Surrogate-model predictions

Task: estimate the estimated r2SCAN+rVV10 result for the PtSb(10-11) [P6_3/mmc]/Ni3C(01-12) [R-3c] interface.
Answer: W_sep 3.07 J m-2

Q: What does estimated r2SCAN+rVV10 give for the TiAl(110) [P4/mmm]/Au2O3(110) [Fdd2] interface (remark: this method failed a lab check: work of separation)?
A: The W_sep is 8.02 J m-2.

Q: What does estimated r2SCAN+rVV10 give for the BaSrTi2O6(110) [I4mm] [perovskite (100)]/TiO2(112) [I4_1/amd] interface?
A: The W_sep is 0.91 J m-2.

Task: estimate the estimated r2SCAN+rVV10 result for Fd-3m ScNi2(111) on Cmcm BaPd(010).
Answer: W_sep 1.77 J m-2

Task: estimate the estimated r2SCAN+rVV10 result for the YB2(11-20) [P6/mmm]/KDyS2(10-14) [R-3m] interface (remark: this method failed a lab check: work of separation).
Answer: W_sep 1.18 J m-2

Q: What does estimated r2SCAN+rVV10 give for the Ni3N(0001) [P6_322]/CuRhO2(10-14) [R-3m] interface (remark: this method failed a lab check: work of separation)?
A: The W_sep is 2.78 J m-2.

Task: estimate the estimated r2SCAN+rVV10 result for the PtSn2(110) [Fm-3m]/ZnS(110) [F-43m] interface (remark: this method failed a lab check: work of separation).
Answer: W_sep 0.51 J m-2

Task: estimate the estimated r2SCAN+rVV10 result for Bi(0001)/Ca-terminated orthorhombic perovskite-structured CaTiO3(010) (remark: this method failed a lab check: a work of adhesion's change between two substrates).
Answer: W_sep 0.39 J m-2

Q: What does estimated r2SCAN+rVV10 give for the Fe3Al2Si4(021) [Cmcm]/Ag(110) [Fm-3m] interface?
A: The W_sep is 2.13 J m-2.

Q: What does estimated r2SCAN+rVV10 give for the Ti3Se4(10-10) [P6_3/m]/Zr2InN(10-10) [P6_3/mmc] interface?
A: The W_sep is 1.09 J m-2.

Q: What does estimated r2SCAN+rVV10 give for the Ca2SiO4(110) [Pnma]/ZnO(10-10) [P6_3mc] interface?
A: The W_sep is 1.07 J m-2.

Task: estimate the estimated r2SCAN+rVV10 result for the Co2Si(001) [Pnma]/V2B3(010) [Cmcm] interface.
Answer: W_sep 4.86 J m-2

Task: estimate the estimated r2SCAN+rVV10 result for Pm-3m HoTl(110) on P6/mmm TaB2(10-11).
Answer: W_sep 2.44 J m-2

Q: What does estimated r2SCAN+rVV10 give for the CoSn2(101) [I4/mcm]/Cu2CdSiSe4(010) [Pmn2_1] interface (remark: this method failed a lab check: work of separation)?
A: The W_sep is 0.68 J m-2.

Task: estimate the estimated r2SCAN+rVV10 result for the Y2BiO2(101) [I4/mmm]/Ac(111) [Fm-3m] interface.
Answer: W_sep 1.88 J m-2

Q: What does estimated r2SCAN+rVV10 give for Fm-3m Pd(100) on Cmcm InVO4(010) (remark: this method failed a lab check: work of separation)?
A: The W_sep is 1.41 J m-2.

Q: What does estimated r2SCAN+rVV10 give for the Bi3Se4(0001) [R-3m]/Y2BiO2(103) [I4/mmm] interface?
A: The W_sep is 0.84 J m-2.

Q: What does estimated r2SCAN+rVV10 give for the Ru2B3(10-12) [P6_3/mmc]/InVO4(010) [Cmcm] interface (remark: this method failed a lab check: work of separation)?
A: The W_sep is 1.77 J m-2.

Task: estimate the estimated r2SCAN+rVV10 result for P4/mmm MnPt(101) on P42/mnm MnF2(101) (remark: this method failed a lab check: work of separation).
Answer: W_sep 1.33 J m-2

Task: estimate the estimated r2SCAN+rVV10 result for the Ta(110) [Im-3m]/Si(111) [Fd-3m] interface (remark: this method failed a lab check: work of separation).
Answer: W_sep 3.96 J m-2

Q: What does estimated r2SCAN+rVV10 give for the Zr2Si(101) [I4/mcm]/NbAu2(11-20) [P6/mmm] interface?
A: The W_sep is 3.45 J m-2.

Task: estimate the estimated r2SCAN+rVV10 result for P21/m ZrS3(001) on P6322 BaAl2O4(0001).
Answer: W_sep 0.39 J m-2

Task: estimate the estimated r2SCAN+rVV10 result for the PdHg(101) [P4/mmm]/SiO2(100) [P4_12_12] interface (remark: this method failed a lab check: work of separation).
Answer: W_sep 1.42 J m-2

Q: What does estimated r2SCAN+rVV10 give for the KPrO2(10-14) [R-3m]/RuSi(100) [P2_13] interface?
A: The W_sep is 1.04 J m-2.